Estimates for ideal, clean interfaces

With ML-predicted r2SCAN+rVV10, we obtain for Pnma PtGe(011) on Pbam Y4C5(100) a work of separation of 2.15 J/m². With ML-predicted r2SCAN+rVV10, we obtain for cubic LiBr(100) covered by tetragonal W₂B(001) (remark: this method failed a lab check: work of separation) a work of separation of 0.52 J/m². Calculations on rhombohedral Sb(011̄5) covered by tetragonal CuAl₂(110) with ML-predicted r2SCAN+rVV10 yield a work of separation of 1.05 J/m². Calculations on R-3m RbPrSe2(10-14) on Pm-3m KHgF3(110) with ML-predicted r2SCAN+rVV10 yield a work of separation of 1.16 J/m². With ML-predicted r2SCAN+rVV10, we obtain for the Ca(111)–TiC(110) (rock salt structure) interface (remark: this method has passed no lab check, and failed one on pairs that react) a work of separation of 2.96 J/m². With ML-predicted r2SCAN+rVV10, we obtain for CrB-type NiB(110) covered by hexagonal MoP(101̄1) a work of separation of 3.57 J/m². Calculations on NaCl-type TbAs(100) covered by MgCu2-type YNi₂(100) with ML-predicted r2SCAN+rVV10 yield a work of separation of 2.16 J/m². With ML-predicted r2SCAN+rVV10, we obtain for hexagonal WSe₂(0001) covered by monoclinic TaTe₂(201̄) (remark: this method failed a lab check: work of separation) a work of separation of 0.29 J/m². Calculations on Cmmm BiTi8O7(010) on P4/nmm AgLaOS(001) with ML-predicted r2SCAN+rVV10 (remark: this method failed a lab check: work of separation) yield a work of separation of 1.24 J/m². Calculations on rhombohedral Al₂O₃(011̄2) covered by hexagonal NbB₂(0001) with ML-predicted r2SCAN+rVV10 (remark: this method failed a lab check: work of separation) yield a work of separation of 2.3 J/m². Calculations on Cmcm BaPd(010) on P42/m PdS(110) with ML-predicted r2SCAN+rVV10 (remark: this method failed a lab check: work of separation) yield a work of separation of 1.97 J/m². Calculations on hexagonal WSe₂(0001) covered by hexagonal LiPd(101̄1) with ML-predicted r2SCAN+rVV10 (remark: this method failed a lab check: work of separation) yield a work of separation of 0.96 J/m². Calculations on cubic Laves phase MgCu₂(110) covered by B2 NdCd(100) with ML-predicted r2SCAN+rVV10 yield a work of separation of 2.48 J/m². With ML-predicted r2SCAN+rVV10, we obtain for P-3m1 BaMg2Bi2(0001) on Fm-3m SrF2(111) a work of separation of 0.58 J/m². Calculations on Fm-3m NbN(100) on I-42m V3S(110) with ML-predicted r2SCAN+rVV10 yield a work of separation of 3.99 J/m². With ML-predicted r2SCAN+rVV10, we obtain for cubic PbTe(111) covered by fcc Cu(100) (remark: this method failed a lab check: work of separation) a work of separation of 1.29 J/m². Calculations on Fm-3m Ni(111) on Fm-3m PbF2(111) with ML-predicted r2SCAN+rVV10 (remark: this method failed a lab check: work of separation) yield a work of separation of 0.95 J/m². Calculations on the Pt(111)–Zr-terminated Zr₂SnC(0001) (211 MAX structure) interface with ML-predicted r2SCAN+rVV10 (remark: this method has passed no lab check, and failed one on pairs that react) yield a work of separation of 5.93 J/m². Calculations on orthorhombic Ru₂Si(010) covered by anti-ThCr2Si2-type La₂BiO₂(101) with ML-predicted r2SCAN+rVV10 yield a work of separation of 1.98 J/m². Calculations on hexagonal WB₂(0001) covered by rutile-type RuO₂(100) with ML-predicted r2SCAN+rVV10 yield a work of separation of 4.78 J/m². With ML-predicted r2SCAN+rVV10, we obtain for tetragonal CaHI(001) covered by tetragonal W₂B(001) (remark: this method failed a lab check: work of separation) a work of separation of 0.55 J/m². Calculations on orthorhombic GeSe(100) covered by rhombohedral Bi(0001) with ML-predicted r2SCAN+rVV10 (remark: this method failed a lab check: work of separation) yield a work of separation of 0.39 J/m². Calculations on the Li(110)–Ta₂O₅(111) (B-type pentoxide structure) interface with ML-predicted r2SCAN+rVV10 (remark: this method failed a lab check: a work of adhesion's change between two substrates) yield a work of separation of 1.87 J/m². Calculations on orthorhombic Ni₃B(010) covered by full-Heusler Co₂FeAl(110) with ML-predicted r2SCAN+rVV10 yield a work of separation of 4.41 J/m². With ML-predicted r2SCAN+rVV10, we obtain for tetragonal Ti₂N(210) covered by B2 PrHg(111) a work of separation of 2.5 J/m². With ML-predicted r2SCAN+rVV10, we obtain for orthorhombic ZnAs(001) covered by B35 CoSn(0001) (remark: this method failed a lab check: work of separation) a work of separation of 2.27 J/m². Calculations on monoclinic La₂Si₂O₇(011) covered by full-Heusler Co₂MnGe(110) with ML-predicted r2SCAN+rVV10 (remark: this method failed a lab check: work of separation) yield a work of separation of 0.95 J/m². With ML-predicted r2SCAN+rVV10, we obtain for PbFCl-type LaSF(001) covered by hexagonal Ti₂InN(0001) (remark: this method failed a lab check: work of separation) a work of separation of 2.27 J/m². Calculations on monoclinic Gd₃BiO₃(201̄) covered by hexagonal Ti₂InN(0001) with ML-predicted r2SCAN+rVV10 (remark: this method failed a lab check: work of separation) yield a work of separation of 2.99 J/m². With ML-predicted r2SCAN+rVV10, we obtain for tetragonal MnF₂(110) covered by cubic BaZrO₃(100) a work of separation of 0.97 J/m². Calculations on orthorhombic AlGaN₂(100) [wurtzite (11-20)] covered by hexagonal SrAg₅(0001) with ML-predicted r2SCAN+rVV10 (remark: this method failed a lab check: work of separation) yield a work of separation of 1.37 J/m². Calculations on rhombohedral KYS₂(101̄4) covered by rhombohedral Bi(0001) with ML-predicted r2SCAN+rVV10 (remark: this method failed a lab check: work of separation) yield a work of separation of 0.34 J/m².